crystal & symmetry & case & theory & remark & result \\
\hline
glassy SiO2-B2O3-SrO-Y2O3 (18.8 mol% SrO, 10.6 mol% B2O3 and 7.1 mol% Y2O3, balance SiO2) & - & - & ML-r2SCAN with HSE06's shift & a learned potential made the glass; this method failed a lab check & estimated Tauc-plot optical bandgap 6.65 eV \\
Cmc21 SrBi2Ta2O9(100) on I-42m Cu2CdSiTe4(001) & - & - & ML-r2SCAN+rVV10 & this method failed a lab check & W_sep 0.56 J/m^2 \\
glassy Al58Ca13N29 & - & - & ML-r²SCAN & a learned potential made the glass & density 2.58 g cm⁻³ \\
single-layer WSSe (S side down)/CoSi2 (111) & - & - & ML-r2SCAN+rVV10 with HSE06 band edges & this method failed a lab check & n-type SBH 1.10 eV \\
rhombohedral AlCdOP & No. 160 & - & ML-r²SCAN & - & formation energy -1.31 eV per atom \\
orthorhombic BaO4SiSr & No. 19 & - & ML-HSE & - & estimated band gap E_g 6.63 eV \\
glassy TeO2-ZrO2-Lu2O3 (34.7 mol% ZrO2 and 15.6 mol% Lu2O3, balance TeO2) & - & - & ML-r2SCAN+rVV10 & a learned potential made the glass & Young's modulus 71 GPa \\
rhombohedral Mg3TeO6 (magnesium orthotellurate) & No. 148 & - & ML-r2SCAN+rVV10 & - & formation energy -2.42 eV per atom \\
Mg2Tc & P4/nmm & - & ML-r²SCAN & - & formation energy -0.01 eV per atom \\
rhombohedral C4Hf3W & No. 166 & - & ML-r²SCAN & - & shear elastic modulus 212 GPa \\
rhombohedral FrRbS6V2 & No. 166 & - & ML-r2SCAN+rVV10 & - & effective mass of a hole (m*_h) 0.98 m₀ \\
rhombohedral Ca3Pt7Zn2 & No. 166 & - & ML-r²SCAN & - & free-carrier plasma frequency 3.39 eV \\
La4TiMn3 & P-31m & Ti migration by the vacancy mechanism, path: the easiest & ML-r2SCAN on a learned potential's paths & - & migration barrier E_m 1.00 eV \\
tetragonal AlFe16IrY6 & No. 115 & - & ML-r²SCAN & - & estimated band gap E_g 0.00 eV \\
CuZn(110) on La2SiO5(−101) (X1 oxyorthosilicate structure) & - & - & ML-r2SCAN+rVV10 with HSE06 band edges & - & n-type SBH 2.81 eV \\
glassy Si0.78Sr0.13P0.09OxNy (N/(N+O) = 0.45) & - & - & ML-r2SCAN with HSE06's shift & a learned potential made the glass; this method failed a lab check & estimated Tauc-plot optical bandgap 5.18 eV \\
hexagonal AlMnP & No. 189 & - & ML-GGA-PBEsol & - & intrinsic resistivity at 300 K 63 μΩ cm \\
rhombohedral MgTiO3 (magnesium metatitanate) & No. 161 & Mo_Ti defect & ML-DD-RSH-CAM & further charges may be stable & (+1/0) CTL above the VBM 4.16 eV \\
single-layer GaS/Pb (100) & - & - & ML-r2SCAN+rVV10 & - & unrelaxed work of adhesion 0.25 J/m^2 \\
glassy As20Sb26Se54 & - & - & an ML model of a learned potential & - & density 4.86 g cm⁻³ \\
hcp Os (10-10)/γ-Bi2MoO6 (110) interface & - & - & ML-r2SCAN+rVV10 with HSE06 band edges & this method failed a lab check & n-type SBH 0.43 eV \\
vacancy-ordered double perovskite Cs2ZrCl6 (111) on top of orthorhombic BaZnF4 (010) & - & - & ML-r2SCAN+rVV10 & this method failed a lab check & W_sep 0.30 J/m^2 \\
tetragonal CCoSr & No. 131 & - & ML-GGA-PBEsol & - & shear elastic modulus 44.1 GPa \\
rhombohedral AuCu3S2 & No. 155 & - & ML-r²SCAN & - & estimated band gap E_g 1.23 eV \\
monoclinic CoGaNb4 & No. 6 & neutral V_Nb defect, Nb-rich & ML-r²SCAN & - & defect formation enthalpy ΔH_f 2.44 eV \\
Pm-3m RuAl(100) on Fd-3m CoCr2O4(100) & - & - & ML-r2SCAN+rVV10 with HSE06 band edges & this method failed a lab check & n-type SBH 1.97 eV \\
Hf4In2CN & P-3m1 & neutral N vacancy, N-rich & ML-r²SCAN & - & defect formation enthalpy ΔH_f 4.34 eV \\
monoclinic MnPdSb4(10-1) slab & No. 10 & - & ML-RPBE & - & energy of carbon adsorption with the revised Perdew–Burke–Ernzerhof (RPBE) functional 3.94 eV \\
monolayer BiOCl on Cd(10-10) & - & - & ML-r2SCAN+rVV10 with HSE06 band edges & this method failed a lab check & n-type SBH -0.29 eV \\
hexagonal BNbSi3V2 & No. 194 & - & ML-r²SCAN & - & shear elastic modulus 144 GPa \\
cubic Ba2MgWO6 (110)/tetragonal CuInSe2 (101) interface & - & - & ML-r2SCAN+rVV10 with HSE06 band edges & - & VBM of Ba2MgWO6 relative to CuInSe2 -2.54 eV \\
interface of GaAsSb (Sb fraction 0.9375) with InGaAs (In fraction 0.9375), pseudomorphic on InAs(110) & - & - & ML-HSE06+SOC & this method failed a lab check & CBM of In0.9375Ga0.0625As relative to GaAs0.0625Sb0.9375 -0.86 eV \\